# Neural-network predictions for possibly hypothetical materials (not simulated directly)

formula  space group  theory  remark  result
Ag3Mg4Ge(211) slab  Im-3m, cubic  ML-RPBE  -  RPBE-calculated hydrogen adsorption energy ΔE_H* 0.03 eV
orthorhombic perovskite-structured NaTaO3(010) with a Pt(111) overlayer  -  ML-r2SCAN+rVV10 with HSE06 band edges  -  barrier height ΦBn 1.32 eV
La4Ir5Zn  P-6m2  ML-DFT-r2SCAN  -  formation energy per atom -0.68 eV per atom
pyrochlore Sn2La2O7  -  ML-DFT-r2SCAN  -  αV/3 at 300 K 7.2 ppm/K
Ni2La3  C2/m, monoclinic  ML-DFT-r2SCAN  -  predicted band-gap energy 0.00 eV
orthorhombic RuAs2(010) covered by 4H-CdBr2(0001) [4H polytype], lattice match 2  -  ML-r2SCAN+rVV10 with HSE06 band edges  -  valence band offset Ev(CdBr2) − Ev(RuAs2) -2.23 eV
Ba12TiO20  I4/mmm, tetragonal  ML-DFT-r2SCAN  -  formation energy per atom -2.43 eV per atom
amorphous As53Al26Ti11Mg10 oxide  -  ML-DFT-r2SCAN  a learned potential made the glass  predicted band gap Eg including band-tail states 3.24 eV